Estimates for ideal, clean interfaces

[surrogate r2SCAN+rVV10] MAX-phase Ti2AlN(0001) on top of tetragonal Ta3B2(110): work of separation per unit area = 5.4 J m⁻²
[surrogate r2SCAN+rVV10] hexagonal WC(10-10) on top of γ-Li3PO4(101) (remark: this method failed a lab check: work of separation): work of separation per unit area = 0.7 J m⁻²
[surrogate r2SCAN+rVV10] tetragonal FePt(100) on top of SiO2(001) (I-42d) (remark: this method failed a lab check: work of separation): work of separation per unit area = 2 J m⁻²
[surrogate r2SCAN+rVV10] orthorhombic PtSi(100) on top of rhombohedral B6P(0001) (remark: this method failed a lab check: work of separation): work of separation per unit area = 3.1 J m⁻²